According to ML-r2SCAN meta-GGA, InSiTe3 (R-3) has an electron effective mass of 0.261 electron masses.
According to ML-r2SCAN with HSE06 band edges, PtSb on 4H-SiC(0001) (remark: this method failed a lab check) has an electron barrier of 1.59 eV.